Machine-learning estimates, not calculations

Cu(111) [Fm3̄m]/Rb₂O(100) [Fm3̄m] stack by ML-r²SCAN+rVV10 (remark: this method failed a lab check: work of separation) => W_sep 0.58 J m⁻²
CuAu(001) [P4/mmm]/BaWO₄(101) [I4₁/a] stack by ML-r²SCAN+rVV10 (remark: this method failed a lab check: work of separation) => W_sep 0.68 J m⁻²
W(111) [Im3̄m]/Sr₂NI(0001) [R3̄m] stack by ML-r²SCAN+rVV10 (remark: this method failed a lab check: work of separation) => W_sep 0.6 J m⁻²
I4/mcm CoSn2(101) on Cmcm CrB(010) by ML-r²SCAN+rVV10 => W_sep 3 J m⁻²
Cmcm Hf3AlN(001) on Fm-3m YH2(111) by ML-r²SCAN+rVV10 => W_sep 1.79 J m⁻²
ZrN(100) [Fm3̄m]/W(111) [Im3̄m] stack by ML-r²SCAN+rVV10 => W_sep 3.07 J m⁻²
V₃Sb(100) [Pm3̄n]/ScS(100) [Fm3̄m] stack by ML-r²SCAN+rVV10 => W_sep 1.72 J m⁻²
YZn(111) [Pm3̄m]/Ca₂PI(0001) [R3̄m] stack by ML-r²SCAN+rVV10 (remark: this method failed a lab check: work of separation) => W_sep 0.6 J m⁻²
Ce(111) coating on lithiophosphate-type Li₃PO₄(010) by ML-r²SCAN+rVV10 (remark: this method failed a lab check: a work of adhesion's change between two substrates) => W_sep 0.82 J m⁻²
TiGa₃(001) [I4/mmm]/Nb₃Sn(100) [Pm3̄n] stack by ML-r²SCAN+rVV10 => W_sep 3.36 J m⁻²
P-6m2 ZrTe(10-10) on Im-3m Nb(100) by ML-r²SCAN+rVV10 => W_sep 1.86 J m⁻²
Pnma NiSi(111) on P-4m2 CdZnTe2(100) [zincblende (110)] by ML-r²SCAN+rVV10 (remark: this method failed a lab check: work of separation) => W_sep 1.2 J m⁻²
Cs(100) [Im3̄m]/Ti₂InN(0001) [P6₃/mmc] stack by ML-r²SCAN+rVV10 => W_sep 0.74 J m⁻²
Fe(111) [Im3̄m]/YSi₂(112̄0) [P6/mmm] stack by ML-r²SCAN+rVV10 => W_sep 3.69 J m⁻²
PtGe₂(110) [Pnnm]/ZnTe(111)B [F4̄3m] stack by ML-r²SCAN+rVV10 (remark: this method failed a lab check: work of separation) => W_sep 0.72 J m⁻²
Hf₂S(101̄2) [P6₃/mmc]/Zr(101̄0) [P6₃/mmc] stack by ML-r²SCAN+rVV10 => W_sep 3.48 J m⁻²
Be(0001) on SrO-ended SrTiO3(001) (cubic perovskite structure) by ML-r²SCAN+rVV10 (remark: this method failed a lab check: a work of adhesion's change between two substrates) => W_sep 1.04 J m⁻²
Pm-3m PbTiO3(110) on Fd-3m Si(100) by ML-r²SCAN+rVV10 => W_sep 2.09 J m⁻²
NbIr(100) [P4/mmm]/Cu₂ZnSiTe₄(001) [I4̄2m] stack by ML-r²SCAN+rVV10 (remark: this method failed a lab check: work of separation) => W_sep 2.14 J m⁻²
TiO(201̄) [C2/m]/YCo₅(0001) [P6/mmm] stack by ML-r²SCAN+rVV10 => W_sep 3.12 J m⁻²
SrAg₅(112̄1) [P6/mmm]/AlGaN₂(100) [Pmc2₁] [wurtzite (11-20)] stack by ML-r²SCAN+rVV10 (remark: this method failed a lab check: work of separation) => W_sep 1.42 J m⁻²
Fe₂B(001) [I4/mcm]/Mo₃Si(100) [Pm3̄n] stack by ML-r²SCAN+rVV10 => W_sep 4.85 J m⁻²
Pt(110) [Fm3̄m]/Bi₂SiO₅(110) [Cmc2₁] stack by ML-r²SCAN+rVV10 (remark: this method failed a lab check: work of separation) => W_sep 1.4 J m⁻²
Zr₂Se(100) [Pnnm]/ZrO₂(110) [Fm3̄m] stack by ML-r²SCAN+rVV10 (remark: this method failed a lab check: work of separation) => W_sep 1.49 J m⁻²